# A fitted model's guesses for materials that may not exist (not simulated directly)

| formula | method | remark | result |
|---|---|---|---|
| KNbO3/CaTi0.25Zr0.75O3 heterojunction grown on SrZr0.5Hf0.5O3(001) | an ML model of a dielectric-dependent hybrid+SOC | this method failed a lab check | VBM of KNbO3 relative to CaZr0.75Ti0.25O3 0.57 eV |
| SrZrO3/Pb0.5Sr0.5HfO3 heterojunction grown on SrTiO3(001) | an ML model of a dielectric-dependent hybrid+SOC | this method failed a lab check | VBM of SrZrO3 relative to Sr0.5Pb0.5HfO3 -1.26 eV |
| β-Al0.25In0.25Ga1.5O3/β-Ga0.75Al1.25O3 heterojunction grown on β-Al1.5In0.25Ga0.25O3(010) | an ML model of a dielectric-dependent hybrid+SOC | this method failed a lab check | VBM of β-Al0.25In0.25Ga1.5O3 relative to β-Al1.25Ga0.75O3 0.13 eV |
| β-AlGaO3/β-Ga1.75In0.25O3 heterojunction grown on β-AlGaO3(001) | an ML model of a dielectric-dependent hybrid+SOC | this method failed a lab check | VBM of β-AlGaO3 relative to β-In0.25Ga1.75O3 -0.19 eV |
| β-Al0.75Ga1.25O3/β-AlIn0.5Ga0.5O3 on β-In0.25Ga1.75O3(001) | an ML model of a dielectric-dependent hybrid+SOC | this method failed a lab check | VBM of β-Al0.75Ga1.25O3 relative to β-AlIn0.5Ga0.5O3 0.00 eV |
| YInO3/Sr0.5Pb0.5ZrO3 on LaScO3(001) | an ML model of a dielectric-dependent hybrid+SOC | this method failed a lab check | VBM of YInO3 relative to Sr0.5Pb0.5ZrO3 -0.63 eV |
| BiAlO3/PbGe0.75Ti0.25O3 heterojunction grown on LaAlO3(001) | an ML model of a dielectric-dependent hybrid+SOC | this method failed a lab check | VBM of BiAlO3 relative to PbTi0.25Ge0.75O3 -0.19 eV |
| SrSnO3/AgSbO3 heterojunction grown on NdScO3(001) | an ML model of a dielectric-dependent hybrid+SOC | this method failed a lab check | VBM of SrSnO3 relative to AgSbO3 -1.30 eV |
| AgNbO3/LaGaO3 heterojunction grown on BaTiO3(001) | an ML model of a dielectric-dependent hybrid+SOC | this method failed a lab check | VBM of AgNbO3 relative to LaGaO3 0.83 eV |
| β-Ga1.75In0.25O3/β-Al1.25In0.25Ga0.5O3 heterojunction grown on β-In0.25Ga1.75O3(−201) | an ML model of a dielectric-dependent hybrid+SOC | this method failed a lab check | VBM of β-In0.25Ga1.75O3 relative to β-Al1.25In0.25Ga0.5O3 0.24 eV |
| KTaO3/BiSc0.25Lu0.75O3 on LaScO3(001) | an ML model of a dielectric-dependent hybrid+SOC | this method failed a lab check | VBM of KTaO3 relative to BiSc0.25Lu0.75O3 -0.88 eV |
| β-AlGaO3/β-Al0.25In0.25Ga1.5O3 heterojunction grown on β-Al1.5In0.25Ga0.25O3(010) | an ML model of a dielectric-dependent hybrid+SOC | this method failed a lab check | VBM of β-AlGaO3 relative to β-Al0.25In0.25Ga1.5O3 -0.06 eV |
| β-In0.25Ga1.75O3/β-Al1.25In0.25Ga0.5O3 on β-Al0.75Ga1.25O3(001) | an ML model of a dielectric-dependent hybrid+SOC | this method failed a lab check | VBM of β-In0.25Ga1.75O3 relative to β-Al1.25In0.25Ga0.5O3 0.25 eV |
| β-Ga1.25Al0.75O3/β-Al1.25In0.5Ga0.25O3 heterojunction grown on β-Al1.25Ga0.75O3(010) | an ML model of a dielectric-dependent hybrid+SOC | this method failed a lab check | VBM of β-Al0.75Ga1.25O3 relative to β-Al1.25In0.5Ga0.25O3 0.10 eV |
| SrTiO3/K0.5Ag0.5Nb0.5Sb0.5O3 heterojunction grown on NaNbO3(001) | an ML model of a dielectric-dependent hybrid+SOC | this method failed a lab check | VBM of SrTiO3 relative to K0.5Ag0.5Nb0.5Sb0.5O3 0.13 eV |
| CaHfO3/Ca0.5Pb0.5Hf0.25Ge0.75O3 heterojunction grown on NdScO3(001) | an ML model of a dielectric-dependent hybrid+SOC | this method failed a lab check | VBM of CaHfO3 relative to Ca0.5Pb0.5Hf0.25Ge0.75O3 -1.36 eV |
| β-AlGaO3/β-Al1.5In0.5O3 on β-Al1.25Ga0.75O3(010) | an ML model of a dielectric-dependent hybrid+SOC | this method failed a lab check | VBM of β-AlGaO3 relative to β-Al1.5In0.5O3 0.20 eV |
| LaInO3/BaTiO3 heterojunction grown on BaTiO3(001) | an ML model of a dielectric-dependent hybrid+SOC | this method failed a lab check | VBM of LaInO3 relative to BaTiO3 -0.10 eV |
| AgTaO3/KNbO3 on KTa0.5Sb0.5O3(001) | an ML model of a dielectric-dependent hybrid+SOC | this method failed a lab check | VBM of AgTaO3 relative to KNbO3 0.43 eV |
| BiGaO3/PbTi0.5Sn0.5O3 heterojunction grown on SrTiO3(001) | an ML model of a dielectric-dependent hybrid+SOC | this method failed a lab check | VBM of BiGaO3 relative to PbSn0.5Ti0.5O3 0.02 eV |
| AgNbO3/PbTiO3 heterojunction grown on BaSn0.5Ti0.5O3(001) | an ML model of a dielectric-dependent hybrid+SOC | this method failed a lab check | VBM of AgNbO3 relative to PbTiO3 -0.30 eV |
| NaTaO3/NaNb0.25Ta0.75O3 heterojunction grown on SrTiO3(001) | an ML model of a dielectric-dependent hybrid+SOC | this method failed a lab check | VBM of NaTaO3 relative to NaTa0.75Nb0.25O3 -0.08 eV |
| LaY0.25Al0.75O3/NaSbO3 heterojunction grown on La0.5Bi0.5Ga0.75Sc0.25O3(001) | an ML model of a dielectric-dependent hybrid+SOC | this method failed a lab check | VBM of LaAl0.75Y0.25O3 relative to NaSbO3 0.74 eV |
| β-Al0.5In0.25Ga1.25O3/β-Ga0.75Al1.25O3 heterojunction grown on β-Al0.5In0.25Ga1.25O3(001) | an ML model of a dielectric-dependent hybrid+SOC | this method failed a lab check | VBM of β-Al0.5In0.25Ga1.25O3 relative to β-Al1.25Ga0.75O3 0.26 eV |
| BaZrO3/LaInO3 on Sr0.5Pb0.5Hf0.75Sn0.25O3(001) | an ML model of a dielectric-dependent hybrid+SOC | this method failed a lab check | VBM of BaZrO3 relative to LaInO3 -0.51 eV |
| β-In0.5Ga1.5O3/β-Ga2O3 on β-Al0.75In0.25GaO3(010) | an ML model of a dielectric-dependent hybrid+SOC | this method failed a lab check | VBM of β-In0.5Ga1.5O3 relative to β-Ga2O3 0.06 eV |
| BaHf0.5Ti0.5O3/BaSnO3 on Ba0.5Pb0.5Hf0.5Ti0.5O3(001) | an ML model of a dielectric-dependent hybrid+SOC | this method failed a lab check | VBM of BaHf0.5Ti0.5O3 relative to BaSnO3 0.47 eV |
| β-AlGaO3/β-AlGa0.5In0.5O3 heterojunction grown on β-AlGaO3(010) | an ML model of a dielectric-dependent hybrid+SOC | this method failed a lab check | VBM of β-AlGaO3 relative to β-AlIn0.5Ga0.5O3 -0.04 eV |
| β-Al0.25In0.25Ga1.5O3/β-In0.25Ga1.75O3 on β-Ga2O3(001) | an ML model of a dielectric-dependent hybrid+SOC | this method failed a lab check | VBM of β-Al0.25In0.25Ga1.5O3 relative to β-In0.25Ga1.75O3 0.01 eV |
| YSc0.5Al0.5O3/SrGeO3 heterojunction grown on Ba0.5Pb0.5GeO3(001) | an ML model of a dielectric-dependent hybrid+SOC | this method failed a lab check | VBM of YAl0.5Sc0.5O3 relative to SrGeO3 -0.08 eV |
| β-AlGaO3/β-Al0.25In0.25Ga1.5O3 on β-In0.5Ga1.5O3(001) | an ML model of a dielectric-dependent hybrid+SOC | this method failed a lab check | VBM of β-AlGaO3 relative to β-Al0.25In0.25Ga1.5O3 -0.07 eV |
| BiScO3/LaYO3 on BiScO3(001) | an ML model of a dielectric-dependent hybrid+SOC | this method failed a lab check | VBM of BiScO3 relative to LaYO3 0.82 eV |